According to ML-r2SCAN, tetragonal AlRhRuTi (P4mm) has a CIELAB lightness of 76.4.

At the ML-r2SCAN level, rhombohedral Au2Ni6Pt3Zn (R-3m) shows a CIELAB lightness of 83.9.

At the ML-r2SCAN level, monoclinic Co2InNi3 (Cm) shows a CIELAB lightness of 82.8.

At the ML-r2SCAN level, tetragonal FGaHf2 (I4/mmm) shows a CIELAB lightness of 76.3.

At the ML-r2SCAN level, orthorhombic Al2SbY6 (Immm) shows a CIELAB lightness of 75.2.

According to ML-r2SCAN, tetragonal Au3GaSn4Sr2 (P-4m2) has a CIELAB lightness of 78.9.

At the ML-r2SCAN level, tetragonal Ca2InRh4Si3 (P-4m2) shows a CIELAB lightness of 79.9.

According to ML-r2SCAN, orthorhombic AgNp2Se (Pmmm) has a CIELAB lightness of 73.9.

According to ML-r2SCAN, tetragonal Pt6SbY (P4/mmm) has a CIELAB lightness of 79.9.

At the ML-r2SCAN level, rhombohedral Al14Ca3PtRu3 (R3m) shows a CIELAB lightness of 75.7.

At the ML-r2SCAN level, tetragonal FHf2Mg4 (I4/mmm) shows a CIELAB lightness of 80.4.

According to ML-r2SCAN, orthorhombic Ca9Ga11OsSc6Sn6 (Cmmm) has a CIELAB lightness of 77.1.

At the ML-r2SCAN level, cubic HgLa (Pm-3m) shows a CIELAB lightness of 83.4.

According to ML-r²SCAN+rVV10, HfTaSe4 (C2/m) has a CIELAB lightness of 67.5.

According to ML-r2SCAN, orthorhombic Bi6Hf6In8LaSb (Amm2) has a CIELAB lightness of 80.4.

According to ML-r²SCAN+U, cubic Ag7O12 (Im-3) has a CIELAB lightness of 70.2.